1. a-(Ge$_{0.81}$Zr$_{0.19}$)O$_{2}$: ML-r²SCAN+rVV10 (remark: a learned potential made the glass) E$_{form}$ -2.0 eV per atom
2. yttrium gold germanide (Y$_{2}$AuGe$_{2}$) (space group P4/mbm, no. 127), (221) face: ML-RPBE ΔE_N (RPBE) -0.6 eV
3. manganese tantalum telluride (MnTaTe) (space group F$\bar{4}$3m, no. 216), neutral Mn monovacancy (V$_{\mathrm{Mn}}$), Mn-rich limit: ML-r²SCAN+rVV10 ΔE$_{f}$ 2.1 eV
4. amorphous SiO$_{2}$/HfO$_{2}$ with a mixed-oxide dipole layer (50% Ba, 50% V): ML-r²SCAN (remark: a learned potential made the glass; this method failed a lab check; the HfO2 is largely crystalline) V$_{th}$ shift -0.77 V
5. sodium silver selenide (NaAgSe) (space group Cmcm, no. 63), calculated at 300 K: ML-r²SCAN+rVV10 lattice contribution to thermal conductivity in the isotopically pure limit 1.1 W/mK
6. junction between PbSn$_{0.25}$Ti$_{0.75}$O$_{3}$ and PbHf$_{0.25}$Ge$_{0.75}$O$_{3}$, strained to GdScO$_{3}$ (001): an ML model of a dielectric-dependent hybrid + SOC (remark: this method failed a lab check) conduction-band offset (PbHf$_{0.25}$Ge$_{0.75}$O$_{3}$ minus PbSn$_{0.25}$Ti$_{0.75}$O$_{3}$) 0.4 eV
7. amorphous tantalum strontium zirconium silicon oxide (Ta$_{0.55}$Sr$_{0.29}$Zr$_{0.1}$Si$_{0.06}$O$_{1.985}$): ML-r²SCAN with HSE06's shift (remark: a learned potential made the glass; this method failed a lab check) estimated Tauc bandgap E$_{g}$ 5.0 eV
8. LaPt3Be2 (space group Cmmm), (201) surface: ML-r²SCAN E$_{vac}$ − E$_{F}$ 3.8 eV